Neural-network predictions for real and hypothetical materials (not simulated directly):

We ran ML-HSE06 hybrid DFT on Fe2CsTe2(023) (Cmmm, orthorhombic) (from the bulk band edges) and found that its E_vac − E_VBM is 4.16 eV. We ran ML-r2SCAN meta-GGA on GaAuSiO5(100) (P222_1, orthorhombic) (from the bulk band edges) and found that its E_vac − E_VBM is 7.76 eV. When Ga3AlAs4(100) (P-43m, cubic) (from the bulk band edges) is calculated with ML-HSE06 hybrid DFT, the E_vac − E_VBM is 5.13 eV. We ran ML-r2SCAN+U on NiCd2O3(10-12) (P6_3/m, hexagonal) (from the bulk band edges) and found that its E_vac − E_VBM is 5.35 eV. When InBe2AgS4(110) (I-42m, tetragonal) (from the bulk band edges) is calculated with ML-r2SCAN+rVV10, the E_vac − E_VBM is 6.01 eV. When Sc3InO6(100) (P-1, triclinic) (from the bulk band edges) is calculated with ML-HSE06 hybrid DFT, the E_vac − E_VBM is 7.42 eV. When the (10-2) surface of C13H14BrNO (P21) (from the bulk band edges) is calculated with ML-r2SCAN meta-GGA, the E_vac − E_VBM is 5.54 eV. We ran ML-HSE06 hybrid DFT on PbHg2SrS4(10-10) (P3_221, trigonal) (from the bulk band edges) and found that its E_vac − E_VBM is 5.84 eV. When AlRa2S4(101) (P-1, triclinic) (from the bulk band edges) is calculated with ML-r2SCAN+rVV10, the E_vac − E_VBM is 4.59 eV. We ran ML-r2SCAN meta-GGA on Al5AgS8(110) (F-43m, cubic) (from the bulk band edges) and found that its E_vac − E_VBM is 5.85 eV. We ran ML-r2SCAN+rVV10 on Ga2PoSe2(100) (I4_1md, tetragonal) (from the bulk band edges) and found that its E_vac − E_VBM is 5.43 eV. When Ti3Y4S12(112) (P-1, triclinic) (from the bulk band edges) is calculated with ML-r2SCAN meta-GGA, the E_vac − E_VBM is 6.06 eV. When Al2InScO6(10-14) (P-3m1, trigonal) (from the bulk band edges) is calculated with ML-r2SCAN meta-GGA, the E_vac − E_VBM is 7.31 eV. We ran ML-r2SCAN+rVV10 on GaNiSm3S7(21-30) (P6_3, hexagonal) (from the bulk band edges) (remark: 4f levels left out) and found that its E_vac − E_VBM is 4.90 eV. When the (130) surface of Mg3FeInN4 (C2221) (from the bulk band edges) is calculated with ML-r2SCAN meta-GGA, the E_vac − E_VBM is 4.04 eV. We ran ML-HSE06 hybrid DFT on Ba5B4O10Cl2(001) (C2/c, monoclinic) (from the bulk band edges) and found that its E_vac − E_VBM is 5.95 eV. We ran ML-r2SCAN+rVV10 on C2H13NO12Se2U(010) (P-1, triclinic) (from the bulk band edges) and found that its E_vac − E_VBM is 7.07 eV. When Ba2GeSe4(110) (C2/m, monoclinic) (from the bulk band edges) is calculated with ML-HSE06 hybrid DFT, the E_vac − E_VBM is 5.37 eV. We ran ML-r2SCAN meta-GGA on SrTiFe2O6(10-14) (R-3, rhombohedral) (from the bulk band edges) and found that its E_vac − E_VBM is 6.30 eV. When SrNa2GeS4(310) (I-42m, tetragonal) (from the bulk band edges) is calculated with ML-HSE06 hybrid DFT, the E_vac − E_VBM is 6.20 eV. We ran ML-r2SCAN meta-GGA on the (010) surface of CdGaAsS (Pmn21) (from the bulk band edges) and found that its E_vac − E_VBM is 5.11 eV. When a (001)-oriented surface of LiInI4 (lithium tetraiodoindate) (P2_1/c, monoclinic) (from the bulk band edges) is calculated with ML-HSE06 hybrid DFT, the E_vac − E_VBM is 6.98 eV. We ran ML-HSE06 hybrid DFT on Mn2Sc2O3Se2(10-11) (R3, rhombohedral) (from the bulk band edges) and found that its E_vac − E_VBM is 5.28 eV. When Ta2P4O15(10-1) (P2_1, monoclinic) (from the bulk band edges) is calculated with ML-HSE06 hybrid DFT, the E_vac − E_VBM is 10.44 eV.